Estimated by a model fitted to DFT

surrogate HSE06 predicts that the Pd<sub>Si</sub>–Sb<sub>Si</sub> pair in elemental silicon-I has a binding energy (E<sub>F</sub> = E<sub>v</sub> + E<sub>g</sub>/2, positive = bound) of 0.28 eV.
surrogate HSE06 gives the Be<sub>Si</sub>–Ge<sub>Si</sub> pair in zinc-blende carborundum a binding energy (n-type limit, E<sub>F</sub> = E<sub>c</sub>, positive = bound) of -0.1 eV.
surrogate HSE06 predicts that Mg on Al's site next to interstitial Mn in theta-Al2O3 in C2/m has a binding energy (Mg<sub>Al</sub><sup>-1</sup> + Mn<sub>i</sub><sup>+1</sup> -> (Mg<sub>Al</sub>–Mn<sub>i</sub>)<sup>0</sup>, positive = bound) of 0.83 eV.
surrogate HSE06 gives the Sc<sub>B</sub>–Si<sub>B</sub> pair in c-boron nitride a binding energy (p-type limit, E<sub>F</sub> = E<sub>v</sub>, positive = bound) of -0.06 eV.
ML-predicted HSE06 predicts that Br on As's site next to Ca on Al's site in zinc-blende AlAs in F-43m has a binding energy (Br<sub>As</sub><sup>0</sup> + Ca<sub>Al</sub><sup>-1</sup> -> (Br<sub>As</sub>–Ca<sub>Al</sub>)<sup>-1</sup>, positive = bound) of 0.65 eV.
ML-HSE06 gives the Zn<sub>Al</sub>–Co<sub>i</sub> pair in wurtzite aluminium nitride a binding energy (Zn<sub>Al</sub><sup>0</sup> + Co<sub>i</sub><sup>+2</sup> -> (Zn<sub>Al</sub>–Co<sub>i</sub>)<sup>+2</sup>, positive = bound) of 1.42 eV.
ML-HSE06 predicts that the Al<sub>Si</sub>–H<sub>i</sub> pair in quartz (silicon(IV) oxide) in P3<sub>2</sub>21, No. 154 has a binding energy (neutral defects, positive = bound) of 5.93 eV.
surrogate HSE06 predicts that Li on Zn's site next to interstitial N in wurtzite ZnO in P63mc has a binding energy (Li<sub>Zn</sub><sup>-1</sup> + N<sub>i</sub><sup>+1</sup> -> (Li<sub>Zn</sub>–N<sub>i</sub>)<sup>0</sup>, positive = bound) of 1.3 eV.